Estimated by a model fitted to DFT

compound	functional	remark	result
V₂B₃(010) with a VNi₃(001) overlayer	ML-estimated r2SCAN+rVV10	-	work of separation (WoS) 5.1 J/m2
CsBr(110) with an In(110) overlayer	ML-estimated r2SCAN+rVV10	this method failed a lab check: work of separation	work of separation (WoS) 0.3 J/m2
Y(0001) on BN(110) (zinc blende structure)	ML-estimated r2SCAN+rVV10	this method failed its lab check	interfacial cleavage energy 2.1 J/m2
NiAl(110) with a Ti₈Se₃(201̄) overlayer	ML-estimated r2SCAN+rVV10	-	work of separation (WoS) 3.4 J/m2
Rh(111) with a Mo₃Si(110) overlayer	ML-estimated r2SCAN+rVV10	-	work of separation (WoS) 5.1 J/m2
Au(111) with a V₆C₅(0001) overlayer	ML-estimated r2SCAN+rVV10	-	work of separation (WoS) 3.1 J/m2
InNbO₄(010) with a NbAs₂(001) overlayer	ML-estimated r2SCAN+rVV10	this method failed a lab check: work of separation	work of separation (WoS) 2 J/m2
4H SiC(0001)B with a Ti₂InN(0001) overlayer	ML-estimated r2SCAN+rVV10	this method failed a lab check: work of separation	work of separation (WoS) 6.4 J/m2